Machine-learning estimates, not calculations

zinc-blende ZnS [F-43m], Zn-vacancy-assisted migration of Zn-site Si, q = -2 / ML-estimated r2SCAN / migration barrier 1.76 eV
LiTaO3 [R3c], Si migration by the vacancy mechanism, rhombohedral, on O's site, paired with a vacancy of O, charge 0 / estimated HSE06 / migration barrier 2.72 eV